Surrogate-model predictions

Fm-3m Pt(111) on Fm-3m VH2(110) by ML-estimated r²SCAN+rVV10 -> separation work 3.9 J/m2
tetragonal NbP(001)/hexagonal Sr(101̄1) interface by ML-estimated r²SCAN+rVV10 -> separation work 1.9 J/m2
cubic TiC(100)/cubic CsH(110) interface by ML-estimated r²SCAN+rVV10 (remark: this method failed a lab check: work of separation) -> separation work 0.4 J/m2
body-centered cubic Na(110)/rhombohedral NaYS₂(101̄1) interface by ML-estimated r²SCAN+rVV10 (remark: this method failed a lab check: work of separation) -> separation work 0.5 J/m2